Surrogate-model predictions

Calculations on a complex of a single Li interstitial and the Cr interstitial at nearest-neighbour separation in α-Al2O3 (R-3c) with ML-estimated HSE06 yield a defect-pair binding energy for Cr_i(-1) + Li_i(+1) → Cr_i–Li_i(0) of 1.2 eV. With estimated HSE06, we obtain for P on Si's site next to a vacancy of Si in 4H-SiC a neutral binding energy of 2.51 eV.